According to ML-r²SCAN+rVV10, P-3m1 MgBr2(0001) on Fm-3m PbSe(110) (remark: this method failed a lab check) has a work of separation of 0.20 J/m².
At the ML-r²SCAN+rVV10 level, Pm-3m TmAu(110) on I4/mcm Nb5Si3(110) (remark: this method failed a lab check) shows a work of separation of 3.04 J/m².
At the ML-r²SCAN+rVV10 level, a Ca2Sn (001) (Pnma)/TiO2 (112) (I41/amd) stack (remark: this method failed a lab check) shows a work of separation of 1.38 J/m².
According to ML-r²SCAN+rVV10, an AlP (111)A (F-43m)/SbI3 (01-12) (R-3) stack (remark: this method failed a lab check) has a work of separation of 0.86 J/m².
According to ML-r²SCAN+rVV10, a SrZn2As2 (10-11) (P-3m1)/Ge3N4 (10-10) (P31c) stack (remark: this method failed a lab check) has a work of separation of 1.54 J/m².
According to ML-r²SCAN+rVV10, an InGaP2 (001) (P-4m2) [zincblende (100)]/ZnAl2Se4 (100) (I-4) stack (remark: this method failed a lab check) has a work of separation of 0.59 J/m².
At the ML-r²SCAN+rVV10 level, a ScRh3 (100) (Pm-3m)/CsPbF3 (100) (Pm-3m) stack (remark: this method failed a lab check) shows a work of separation of 1.12 J/m².
At the ML-r²SCAN+rVV10 level, a Sb (01-15) (R-3m)/ZnGeN2 (010) (Pna21) stack (remark: this method failed a lab check) shows a work of separation of 0.82 J/m².